Machine-learning estimates for real and hypothetical materials

We ran ML-r²SCAN on InCo2P2 (I4/mmm, #139) and found that its mean phonon frequency is 228 cm-1.

We ran ML-r²SCAN on BaSrPdTiO6 (P2_1/c, #14) and found that its mean phonon frequency is 313 cm-1.

When Mg3Mo7O24 (R-3c, #167) is calculated with ML-r2SCAN+U, the mean phonon frequency is 398 cm-1.

We ran ML-r2SCAN+rVV10 on CsSrAsS3 (Pccn, #56) and found that its mean phonon frequency is 158 cm-1.